At the ML model of a dielectric-dependent hybrid+SOC level, the β-(Al0.625Ga0.375)2O3/β-(Al0.375Ga0.625)2O3 heterojunction, strained to β-Al1.25In0.25Ga0.5O3 (−201) (remark: this method failed a lab check) shows a conduction band lineup (β-Al0.75Ga1.25O3 measured from β-Al1.25Ga0.75O3) of -0.5 eV.

According to an ML model of a dielectric-dependent hybrid+SOC, the Sr0.5Pb0.5HfO3/SrZr0.5Hf0.5O3 heterojunction, strained to KTaO3 (001) (remark: this method failed a lab check) has a conduction band lineup (SrZr0.5Hf0.5O3 measured from Sr0.5Pb0.5HfO3) of 1.0 eV.

At the ML model of a dielectric-dependent hybrid+SOC level, the β-(Al0.625Ga0.375)2O3/β-Ga2O3 heterojunction, strained to β-Al0.75In0.5Ga0.75O3 (010) (remark: this method failed a lab check) shows a conduction band lineup (β-Ga2O3 measured from β-Al1.25Ga0.75O3) of -1.2 eV.

At the ML model of a dielectric-dependent hybrid+SOC level, the β-Al0.75In0.25GaO3/β-(Al0.75Ga0.25)2O3 heterojunction, strained to β-Al0.75Ga1.25O3 (010) (remark: this method failed a lab check) shows a conduction band lineup (β-Al1.5Ga0.5O3 measured from β-Al0.75In0.25GaO3) of 1.1 eV.

At the ML model of a dielectric-dependent hybrid+SOC level, the SrZr0.75Sn0.25O3/BaSnO3 heterojunction, strained to BaZrO3 (001) (remark: this method failed a lab check) shows a conduction band lineup (BaSnO3 measured from SrZr0.75Sn0.25O3) of -3.2 eV.

According to an ML model of a dielectric-dependent hybrid+SOC, NaTa0.75Sb0.25O3/Ba0.5Pb0.5SnO3 on KNbO3(001) (remark: this method failed a lab check) has a conduction band lineup (Ba0.5Pb0.5SnO3 measured from NaTa0.75Sb0.25O3) of -0.6 eV.

At the ML model of a dielectric-dependent hybrid+SOC level, β-Al0.75In0.5Ga0.75O3/β-In0.5Ga1.5O3 on β-Ga2O3(−201) (remark: this method failed a lab check) shows a conduction band lineup (β-In0.5Ga1.5O3 measured from β-Al0.75In0.5Ga0.75O3) of -0.4 eV.

According to an ML model of a dielectric-dependent hybrid+SOC, the BaSnO3/Ba0.5Sr0.5ZrO3 heterojunction, strained to PbTiO3 (001) (remark: this method failed a lab check) has a conduction band lineup (Ba0.5Sr0.5ZrO3 measured from BaSnO3) of 2.2 eV.

According to an ML model of a dielectric-dependent hybrid+SOC, the La0.5Bi0.5Sc0.5In0.5O3/BaSnO3 heterojunction, strained to Sr0.5Pb0.5TiO3 (001) (remark: this method failed a lab check) has a conduction band lineup (BaSnO3 measured from La0.5Bi0.5Sc0.5In0.5O3) of -1.9 eV.

At the ML model of a dielectric-dependent hybrid+SOC level, PbSnO3/LaAl0.5Sc0.5O3 on SrZr0.25Ti0.75O3(001) (remark: this method failed a lab check) shows a conduction band lineup (LaAl0.5Sc0.5O3 measured from PbSnO3) of 2.6 eV.

At the ML model of a dielectric-dependent hybrid+SOC level, the β-(Al0.375Ga0.625)2O3/β-Al0.25In0.25Ga1.5O3 heterojunction, strained to β-In0.25Ga1.75O3 (001) (remark: this method failed a lab check) shows a conduction band lineup (β-Al0.25In0.25Ga1.5O3 measured from β-Al0.75Ga1.25O3) of -0.6 eV.

According to an ML model of a dielectric-dependent hybrid+SOC, Ca0.5Pb0.5ZrO3/K0.5Ag0.5TaO3 on Sr0.5Ca0.5Zr0.75Ti0.25O3(001) (remark: this method failed a lab check) has a conduction band lineup (K0.5Ag0.5TaO3 measured from Ca0.5Pb0.5ZrO3) of -1.6 eV.

According to an ML model of a dielectric-dependent hybrid+SOC, the β-Al0.5In0.5GaO3/β-Al0.75In0.25GaO3 heterojunction, strained to β-Al0.25Ga1.75O3 (010) (remark: this method failed a lab check) has a conduction band lineup (β-Al0.75In0.25GaO3 measured from β-Al0.5In0.5GaO3) of 0.7 eV.

According to an ML model of a dielectric-dependent hybrid+SOC, the PbZr0.25Ti0.75O3/La0.5Bi0.5LuO3 heterojunction, strained to PbSnO3 (001) (remark: this method failed a lab check) has a conduction band lineup (La0.5Bi0.5LuO3 measured from PbZr0.25Ti0.75O3) of 1.5 eV.

At the ML model of a dielectric-dependent hybrid+SOC level, SrZrO3/K0.5Na0.5TaO3 on SrTiO3(001) (remark: this method failed a lab check) shows a conduction band lineup (K0.5Na0.5TaO3 measured from SrZrO3) of -1.7 eV.

According to an ML model of a dielectric-dependent hybrid+SOC, the β-AlGaO3/β-Al0.75In0.25GaO3 heterojunction, strained to β-Al0.25In0.25Ga1.5O3 (010) (remark: this method failed a lab check) has a conduction band lineup (β-Al0.75In0.25GaO3 measured from β-AlGaO3) of -0.5 eV.